Properties predicted by machine learning for known or invented materials

BeCa2O3 [No. 15] by ML-HSE06 → static dielectric constant 15.4
Pb3Hg2Ti3La8O24 [No. 1] by ML-r2SCAN+U and HSE06 → static dielectric constant 29.4
cesium calcium fluoride [No. 221] by ML-r²SCAN → static dielectric constant 8.2
PtC8S4F12 [No. 14] by ML-r²SCAN → static dielectric constant 4.26